Machine-learning estimates, not calculations

Crystal, Method, Remark, W_sep [J/m²]
tetragonal LaOCl (001)/tetragonal BaWO4 (001) junction, estimated r2SCAN+rVV10, -, 0.7
tetragonal MoO2 (101)/cubic DyH2 (111) junction, estimated r2SCAN+rVV10, -, 2.6
cubic YbHg (100)/cubic Au (100) junction, estimated r2SCAN+rVV10, -, 3
monoclinic Ni3Sn4 (20-1)/rhombohedral Mo3Te4 (11-20) junction, estimated r2SCAN+rVV10, -, 0.9
cubic HoHg (110)/orthorhombic InPO4 (010) junction, estimated r2SCAN+rVV10, this method failed a lab check: work of separation, 2.7
rhombohedral CuCrO2 (1-102)/orthorhombic Na3AgO2 (110) junction, estimated r2SCAN+rVV10, -, 1.5
hexagonal Cd (10-11)/cubic LiF (100) junction, estimated r2SCAN+rVV10, this method failed a lab check: work of separation, 0.3
cubic ZrRu (100)/tetragonal InGaSb2 (001) [zincblende (100)] junction, estimated r2SCAN+rVV10, this method failed a lab check: work of separation, 3.8
monoclinic NbSe3 (001)/cubic Nb3Al2C (110) junction, estimated r2SCAN+rVV10, -, 2.2
P-6m2 NbN(10-11) on Fm-3m Pt(100), estimated r2SCAN+rVV10, -, 5.2
hexagonal Zn (10-10)/monoclinic V2O5 (001) junction, estimated r2SCAN+rVV10, this method failed a lab check: work of separation, 1
tetragonal Zr3Ge (100)/cubic PdCu3 (100) junction, estimated r2SCAN+rVV10, -, 3.6